Output of a DFT surrogate for real and hypothetical materials (not calculations):

| crystal | symmetry | case | functional | remark | result |
|---|---|---|---|---|---|
| Pd-Ir compound PdIr₃ | Pbcm, No. 57 | neutral Ir vacancy (V_Ir), at the Ir-rich extreme | ML-r²SCAN | - | defect formation enthalpy ΔH_f 1.06 eV |
| Ge4Se5 | I4/m | (231) surface | ML-r²SCAN+rVV10 | - | specific surface energy 0.28 J/m² |
| amorphous Ge23Sb69Te6S2 | - | - | ML-r²SCAN+rVV10 | a learned potential made the glass | modulus of elasticity in tension 35.2 GPa |
| NaCaH₃₃C₃₀N₂O₁₀ | P2₁, No. 4 | - | ML-r²SCAN+rVV10 | - | estimated bandgap energy 3.08 eV |
| a-Lu₀.₇Si₀.₃O₁.₆₅ in contact with 4H-SiC | - | - | ML-r²SCAN with hybrid band edges | a learned potential made the glass; this method failed a lab check | CBO (Lu₀.₇Si₀.₃O₁.₆₅ relative to 4H-SiC) 1.02 eV |
| HfZr2In3Ag3Se8S4 | P-1 | - | ML-r²SCAN | without LO-TO splitting | ω_max(Γ) 319 1/cm |
| lanthanum iridium phosphide (LaIrP₂) | R-3m, No. 166 | - | ML-r²SCAN | - | bulk modulus B 136 GPa |
| Zr₃V₂PdPt₃Rh₅ | Pmm2, No. 25 | - | ML-r²SCAN | - | bulk modulus B 219 GPa |
| C in Pd at 550 K | - | - | ML-r²SCAN | - | free energy change per solute atom on segregation from the bulk to grain boundaries -0.26 eV |
| Ni-Co-Hf amorphous alloy (22 at.% Co and 21 at.% Hf, balance Ni) | - | - | ML-r²SCAN | a learned potential made the glass | energy of formation ΔE_f -0.20 eV/atom |
| K₂BaB₃CN₂(110) surface | C2, No. 5 | - | ML-r²SCAN | - | WF 1.94 eV |
| glassy Ta₀.₄₂Ti₀.₃₆Bi₀.₂₂Ox | - | - | ML-r²SCAN with HSE06's shift | a learned potential made the glass; this method failed a lab check | estimated Tauc optical gap 4.04 eV |
| Mg₂Al₄ZrSiN₈(1-32) surface | P1, No. 1 | from the bulk band edges | ML-HSE06 | - | ionization energy 5.76 eV |
| Y-Ti-Au compound YTiAu₄ | P4/mmm, No. 123 | (101) surface plane | ML-r²SCAN | - | WF 4.38 eV |
| NaCu3As2O9 | P3m1 | at 300 K | ML-r²SCAN+U | - | monoisotopic lattice thermal conductivity 2.20 W m⁻¹ K⁻¹ |
| manganese zirconium iodide (MnZrI₆) | P-31c, No. 163 | - | ML-r²SCAN+rVV10 | - | effective mass of a hole (m*_h) 2.87 m0 |
| KTbP₂S₆ | P2₁, No. 4 | - | ML-r²SCAN | without LO-TO splitting | ω_max(Γ) 646 1/cm |
| TaMn₃V₅Fe₄Tc₄ | P4/mmm, No. 123 | - | ML-r²SCAN | - | bulk modulus B 167 GPa |
| orthorhombic ScSi(111) on top of orthorhombic CaZrO₃(100) | - | - | ML-r²SCAN+rVV10 | this method failed a lab check | W_sep 1.53 J/m² |
| Li₄Zn₃Si₂N₆(010) surface | C2/m, No. 12 | - | ML-r²SCAN | - | specific surface energy 1.35 J/m² |
| IrSiO₄ | Cmmm, No. 65 | - | ML-r²SCAN | - | plasma frequency 1.71 eV |
| Pd-Zn-In compound Pd₆Zn₃In | P2₁/m, No. 11 | - | ML-r²SCAN | - | shear elastic modulus 48.2 GPa |
| film of BaCo on a-HfO₂ | - | - | ML-r²SCAN | a learned potential made the glass | rigid work of separation 2.18 J/m² |
| Ba₀.₅Sr₀.₅HfO₃–PbZrO₃ heterointerface grown on PbSnO₃(001) | - | - | an ML model of a dielectric-dependent hybrid + spin-orbit coupling | this method failed a lab check | CBO (PbZrO₃ relative to Ba₀.₅Sr₀.₅HfO₃) -1.35 eV |
| amorphous Ta78Cr22 oxide | - | - | ML-r²SCAN+rVV10 | a learned potential made the glass | energy of formation ΔE_f -2.88 eV/atom |
| Y₄ZrGe₂O₁₂ | P-1, No. 2 | - | ML-r²SCAN | - | average lattice thermal conductivity κ_L at 300 K without isotope scattering (Boltzmann transport equation, r2SCAN) 3.6 W m⁻¹ K⁻¹ |
| Cs5RbPtSe2 | Pnma | (001) surface | ML-r²SCAN+rVV10 | - | specific surface energy 0.30 J/m² |
| ML SnSe₂ supported on NbS₂ | - | - | ML-r²SCAN+rVV10 with HSE06 band edges | this method failed a lab check | n-SBH 0.98 eV |
| Mn12NiWO24 | R-3 | - | ML-r²SCAN | - | estimated bandgap energy 0.00 eV |
| amorphous Si39Sr32Al23Y6 oxide | - | - | ML-r²SCAN | a learned potential made the glass | per-atom formation energy -3.19 eV/atom |
| LiAsSe | P2₁3, No. 198 | neutral Se vacancy (V_Se), at the Se-rich extreme | ML-r²SCAN+rVV10 | - | defect formation enthalpy ΔH_f 1.41 eV |
| Ga in Cu at 750 K | - | - | ML-r²SCAN | - | free energy change per solute atom on segregation from the bulk to grain boundaries -0.22 eV |